# Predictions of a model fitted to DFT

Ba2AuSb in #225; ML-DFT (r2SCAN); polaron effective mass m*_p (electron) 0.21 m_e
Ca6N2S3 in #167; ML-r2SCAN+rVV10 and r2SCAN; polaron effective mass m*_p (electron) 0.6 m_e
GeWO4 in #14; ML-DFT (r2SCAN); polaron effective mass m*_p (electron) 2.9 m_e
In2(CN2)3 in #167; ML-DFT (r2SCAN); polaron effective mass m*_p (electron) 1.2 m_e